Estimates for ideal, clean interfaces

| Compound | Method | Remark | Work per unit area to separate the interface into two free surfaces [J/m²] |
|---|---|---|---|
| monoclinic TiS₃ (001) on top of cubic Ge (110) | estimated r2SCAN+rVV10 | - | 0.58 |
| Pnma BaSi2O5(100) on P63mc ZnS(0001)A [4H polytype] | estimated r2SCAN+rVV10 | - | 0.23 |
| hexagonal PtSb (101̄0) on top of hexagonal LaCu₂ (101̄1) | estimated r2SCAN+rVV10 | - | 2.27 |
| trigonal Ti₃O (0001) on top of body-centered cubic Nb (110) | estimated r2SCAN+rVV10 | - | 4.39 |
| Ibam SiS2(100) on P212121 BaGeO3(001) | estimated r2SCAN+rVV10 | - | 0.2 |
| orthorhombic RbO (011) on top of rhombohedral YOF (0001) | estimated r2SCAN+rVV10 | - | 0.24 |
| CrSi2-type TaGe₂ (101̄0) on top of cubic YZn (100) | estimated r2SCAN+rVV10 | - | 3.06 |
| TiAl3-type NbGa₃ (112) on top of orthorhombic perovskite CaMnO₃ (010) | estimated r2SCAN+rVV10 | this method failed a lab check: work of separation | 2.52 |
| orthorhombic Pd₂B (010) on top of B2 HoHg (110) | estimated r2SCAN+rVV10 | - | 2.93 |
| Cmcm YGe3(010) on Pm-3m Ti3AlN(110) | estimated r2SCAN+rVV10 | - | 4.08 |
| Fm-3m Ir(110) on Pnma Ca2Si(001) | estimated r2SCAN+rVV10 | this method failed a lab check: work of separation | 3.6 |
| P6/mmm BaAg5(10-10) on C2/c Cu6Sn5(001) | estimated r2SCAN+rVV10 | - | 1.82 |
| P4/mmm CuAu(001) on I4/m Nb5Se4(100) | estimated r2SCAN+rVV10 | - | 1.34 |
| trigonal La₂O₂S (0001) on top of rhombohedral KLaTe₂ (101̄4) | estimated r2SCAN+rVV10 | - | 0.57 |
| cubic Sc₃InN (100) on top of tetragonal Ca₄As₂O (001) | estimated r2SCAN+rVV10 | this method failed a lab check: work of separation | 1.58 |
| P63mc MgTe(10-10) on P-3m1 Tm2O2S(01-11) | estimated r2SCAN+rVV10 | - | 0.64 |